gold (space group Fm-3m), Y at infinite dilution by ML-DFT-r2SCAN → solution energy referenced to the solute's elemental chemical potential -2.72 eV
dirhodium phosphide (space group P-62m), (11-21)-oriented surface by ML-RPBE → energy of hydrogen adsorption with the revised Perdew–Burke–Ernzerhof (RPBE) functional -0.45 eV
AgNi(SO4)F (space group P-1) by ML-r²SCAN+U → hole effective mass 7.6 mₑ
Cu6NbVTe8 (copper niobium vanadium telluride) (space group P-42m) by ML-DFT-HSE06 → ε_∞ 8.7